At the ML-r2SCAN level, a (110)-oriented La2CrCu5 surface (P-1) shows an E_ads(N) from r2SCAN of -1.61 eV. At the ML model of the study of adsorption in HSE06 (starting from r2SCAN's structures) level, a (001)-oriented Rh13Ge2 surface (P-1) shows an OH adsorption energy (HSE06) of 0.28 eV. According to ML-r2SCAN, a (10-10)-oriented Zr5Ga4 surface (P6_3/mcm) has an E_ads(H) from r2SCAN of -1.33 eV. According to ML-r2SCAN, a (001)-oriented Ru5Ir3 surface (Cmmm) has an E_ads(N) from r2SCAN of -0.99 eV. At the ML-RPBE level, a (110)-oriented SiO2 surface (P4_2/mnm) shows a RPBE ΔE_ads(*H) of 1.10 eV. At the ML-RPBE level, a (0001)-oriented CeHfB4 surface (P6/mmm) shows a RPBE ΔE_ads(*N) of -1.46 eV. According to an ML model of the study of adsorption in HSE06 (starting from r2SCAN's structures), a (001)-oriented LaYO2I2 surface (P4mm) has a HSE06 adsorption energy of O of 3.04 eV. According to ML-RPBE, a (102)-oriented RuNb38O39 surface (Pmmm) has a RPBE ΔE_ads(*N) of -2.10 eV. According to ML-r2SCAN, the (101) surface of Fe24Sn3P4Rh8W (P-4m2) has a ΔE_ads(CO) at the r²SCAN level of -2.02 eV. At the ML-RPBE level, the (101) surface of TiNiMg (Pnma) shows a RPBE ΔE_ads(*H) of -0.69 eV. According to an ML model of the study of adsorption in HSE06+D4 (starting from r2SCAN's structures), a (010)-oriented ZnTiO3 surface (Amm2) has a H adsorption energy (HSE06+D4) of 0.06 eV. At the ML-r2SCAN level, a (211)-oriented Cr3PtO2 surface (Pm-3n) shows an E_ads(H) from r2SCAN of -0.61 eV. According to ML-r2SCAN, the (100) surface of MnCr2O4 (Fd-3m) has a ΔE_ads(H2O) at the r²SCAN level of -1.10 eV. According to ML-r2SCAN, the (211) surface of GePdF4 (P21/c) has a ΔE_ads(OOH) at the r²SCAN level of 3.97 eV. According to ML-RPBE, a (001)-oriented FePb2Sb surface (P4/nmm) has a RPBE ΔE_ads(*O) of 1.19 eV. According to ML-RPBE, a (110)-oriented ScPd2Sn surface (Fm-3m) has a RPBE ΔE_ads(*Cl) of -1.83 eV. At the ML-r2SCAN level, a (11-1)-oriented La2Ag2Al surface (C2/c) shows an E_ads(F) from r2SCAN of -2.94 eV. According to an ML model of the study of adsorption in HSE06+D4 (starting from r2SCAN+rVV10's structures), the (151) surface of ZrMn2SiC (Cmcm) has a HSE06-D4 adsorption energy of CO of -2.17 eV. According to an ML model of the study of adsorption in HSE06+D4 (starting from r2SCAN's structures), a (13-2)-oriented CuAuZn4 surface (C2/m) has a H adsorption energy (HSE06+D4) of 0.01 eV. According to ML-RPBE, a (001)-oriented Ta5MnCrC5 surface (P4/nmm) has a RPBE ΔE_ads(*H) of -0.06 eV. At the ML model of the study of adsorption in HSE06 (starting from r2SCAN's structures) level, a (111)-oriented ScHf7Os8 surface (Pm-3m) shows a HSE06 adsorption energy of F of -2.11 eV. According to ML-RPBE, a (20-1)-oriented In7Ga7SiAg2As16 surface (P-1) has a RPBE ΔE_ads(*N) of 1.16 eV. At the ML-RPBE level, a (10-1)-oriented Li3AgMn surface (P2_1/m) shows a RPBE ΔE_ads(*N) of -0.55 eV. According to ML-RPBE, a (112)-oriented La3W18Se8S16 surface (P-4) has a RPBE adsorption energy of OH of -0.72 eV. According to ML-r2SCAN, a (001)-oriented LaPt5Te surface (P4/mmm) has a ΔE_ads(CO) at the r²SCAN level of -1.37 eV. At the ML-RPBE level, a (112)-oriented ZrTiB3 surface (Cmcm) shows a RPBE ΔE_ads(*H) of -0.91 eV. At the ML-RPBE level, a (01-11)-oriented Hf2TiSiSn2 surface (P3) shows a RPBE ΔE_ads(*N) of -1.64 eV. According to an ML model of the study of adsorption in HSE06 (starting from r2SCAN+rVV10's structures), a (001)-oriented P2AlSi3 surface (P4mm) has a HSE06 adsorption energy of S of -0.83 eV. According to ML-RPBE, the (331) surface of Cu4AuBi (F-43m) has a RPBE ΔE_ads(*S) of -0.95 eV. According to ML-RPBE, a (20-21)-oriented Tl3Te2 surface (P-3m1) has a RPBE adsorption energy of CO of 0.04 eV. According to ML-RPBE, a (100)-oriented Ti4C3 surface (Pm-3m) has a RPBE ΔE_ads(*C) of -0.33 eV. According to ML-RPBE, a (11-22)-oriented Te3O surface (P-31c) has a RPBE ΔE_ads(*H) of 0.04 eV.